These calculated values have been blurred a little, so none is exact

| crystal | space group | system | theory | remark | result |
|---|---|---|---|---|---|
| cubic GaAs | - | Be in place of one Ga atom next to Si at an As site | approximate HSE06 | - | neutral complex dissociation energy -0.2 eV |
| ferroelectric orthorhombic HfO2 | - | Zr replacing a Hf atom paired with Zr in place of one Hf atom | approximate HSE06 | - | binding energy for all-neutral constituents 0.24 eV |
| alpha-quartz SiO2 | P3221 | F_O-Ge_Si complex | approximate HSE06 | - | binding energy associated with F_O(+1) + Ge_Si(0) → F_O–Ge_Si(+1) 0.22 eV |
| 4H-SiC | - | substitutional S on the C site adjacent to N occupying one C site | approximate HSE06 | - | Fermi-level-dependent binding energy at the conduction band's bottom 0.27 eV |
| Hf0.5Zr0.5O2 in hafnia's polar orthorhombic form, with Hf and Zr in alternate (001) planes | - | substitutional N on the O sublattice paired with N replacing an O atom | approximate HSE06 | - | energy lowering upon pairing, N_O(0) + N_O(+1) → N_O–N_O(+1) 2.43 eV |
| wurtzite AlN | - | Hf on Al's site next to Sc on Al's site | approximate HSE06 | - | binding energy of the +1 complex -0.04 eV |
| wurtzite GaN | P63mc | F_i defect next to a single Li atom replacing Ga | approximate HSE06 | Li_Ga–F_i(+1) can rearrange into a lower defect; Li_Ga–F_i can rearrange into a lower defect; F_i can rearrange into a lower defect | binding energy (positive if they attract) (Li_Ga(0) + F_i(+1) → Li_Ga–F_i(+1)) 2.56 eV |
| crystalline InGaZnO4, with Ga and Zn ordered in rows | - | Zn at a site normally held by Ga and substitutional N on the O site on neighbouring sites | approximate HSE06 | the host may rearrange around N_O–Zn_Ga(+2); the host may rearrange around N_O(+3); N_O(+3) may not be converged | binding energy (positive if they attract) (N_O(+3) + Zn_Ga(-1) → N_O–Zn_Ga(+2)) 1.79 eV |
| β-Ga2O3 | - | Ti_Ga substitutional defect in the first coordination shell of the C_O substitutional defect | approximate HSE06 | - | neutral-state association energy 0.51 eV |
| diamond cubic Si | Fd-3m | substitutional Ge on the Si sublattice beside Al on the Si site | approximate HSE06 | - | binding energy with pair and constituents neutral -0.24 eV |